Surrogate-model predictions

## film of Zr3Te (110) on YB6 (110)
surrogate r2SCAN+rVV10 results
separation work: 4.66 J m-2

## C2/m Y2Si2O7(110) on I-42d CuBS2(101)
surrogate r2SCAN+rVV10 results
separation work: 1.02 J m-2

## film of VB2 (10-12) on LiPb (11-20)
surrogate r2SCAN+rVV10 results
separation work: 2.33 J m-2

## R-3m RbErO2(0001) on 6H SiC(0001)B
surrogate r2SCAN+rVV10 results
separation work: 0.8 J m-2

## film of YGa2 (11-20) on Pt3Ge2 (001)
surrogate r2SCAN+rVV10 results
separation work: 2.36 J m-2

## film of AgYTe2 (001) on Lu2Ti2O7 (100)
surrogate r2SCAN+rVV10 results
separation work: 1.07 J m-2

## Pnma CaTiO3(001) on Pnnm PtO2(100)
surrogate r2SCAN+rVV10 results
separation work: 2.22 J m-2

## Im-3m Ta(100) on P21/m NbSe3(001)
surrogate r2SCAN+rVV10 results
separation work: 3.18 J m-2

## film of Pt (100) on Ni3Sn4 (20-1)
surrogate r2SCAN+rVV10 results
separation work: 3.62 J m-2

## film of IrSi (011) on Sr2NI (0001)
surrogate r2SCAN+rVV10 results
remark: this method failed a lab check: work of separation
separation work: 0.33 J m-2

## film of Ba2ZrS4 (001) on hexagonal CdS (11-20)
surrogate r2SCAN+rVV10 results
separation work: 0.85 J m-2

## Pnma Pd3B(001) on P-4m2 Si3Ge(112) [diamond structure (110)]
surrogate r2SCAN+rVV10 results
remark: this method failed a lab check: work of separation
separation work: 3.02 J m-2

## film of TaN (10-10) [P-6m2] on tetragonal GeO2 (100)
surrogate r2SCAN+rVV10 results
remark: this method failed a lab check: work of separation
separation work: 1.24 J m-2

## Pm-3m NiAl(110) on Pbam Ti9Se2(100)
surrogate r2SCAN+rVV10 results
separation work: 3.5 J m-2

## film of SrRuO3 (010) on AgCuS (010)
surrogate r2SCAN+rVV10 results
remark: this method failed a lab check: work of separation
separation work: 1.39 J m-2

## interface between Zn (0001) and C (111) (diamond structure)
surrogate r2SCAN+rVV10 results
remark: this method failed its lab check
ideal work of separation (W_sep): 0.67 J m-2

## Fm-3m Co(100) on Fm-3m ZrB12(100)
surrogate r2SCAN+rVV10 results
separation work: 4.5 J m-2

## film of Er (0001) on rhombohedral Al2O3 (01-12)
surrogate r2SCAN+rVV10 results
remark: this method failed a lab check: work of separation
separation work: 2.13 J m-2

## Fm-3m TaC(100) on P4/mmm CuAu(001)
surrogate r2SCAN+rVV10 results
separation work: 2.95 J m-2

## film of Dy (10-11) on hexagonal NbN (10-10)
surrogate r2SCAN+rVV10 results
separation work: 3.41 J m-2

## film of tetragonal YSi2 (001) on InSb (110)
surrogate r2SCAN+rVV10 results
remark: this method failed a lab check: work of separation
separation work: 0.78 J m-2

## film of ThP (100) on YPtSb (100)
surrogate r2SCAN+rVV10 results
remark: this method failed a lab check: work of separation
separation work: 1.52 J m-2

## film of RuO2 (110) on Mo2N (001)
surrogate r2SCAN+rVV10 results
separation work: 3.07 J m-2

## film of KPrO2 (0001) on cubic ZnS (111)B
surrogate r2SCAN+rVV10 results
separation work: 0.84 J m-2